Estimates, from a fitted model

Parameter used for KICl$_{4}$O [Pnma, no. 62] — ML-estimated atomic volume Ω: 27.9 Å³
The reference value for the ML-estimated v_T of Mg$_{2}$SiH$_{2}$O$_{5}$ is 4.17 km/s.
At room temperature, Ba3SmInS5.8O0.2 has an ML-estimated band gap of 3.24 electronvolts.
At room temperature the ML-estimated resistivity of PdAl$_{3}$Gd is approximately 140 μΩ cm.
// K$_{0.25}$Na$_{0.75}$In$_{2}$F$_{7}$: ML-estimated room-temperature thermal conductivity is 8 W/(m K)
The room-temperature ML-estimated energy gap for Ta$_{4}$AlS$_{8}$ (F$\bar{4}$3m, no. 216) is approximately 0.35 electronvolts.
<!-- BaNaO$_{2}$ ML-estimated enthalpy of formation: -2.1 eV/atom -->
By comparison, the ML-estimated bulk modulus B of Nd$_{0.95}$Gd$_{0.05}$GaO$_{3}$ is 196 GPa.
Actually the ML-estimated band gap of Sm$_{4}$Si$_{2}$Se$_{7}$S$_{3}$ is 1.91 electron-volts.
ML-estimated hardness of CoHoB$_{4}$ is 35 gigapascals at RT.
Recall: the ML-estimated bandgap of Al$_{2}$La$_{6}$GeO$_{14}$ is 5.04 electron volts.
Re: ML-estimated work function of Ni13Y
It's 4.65 electron volts.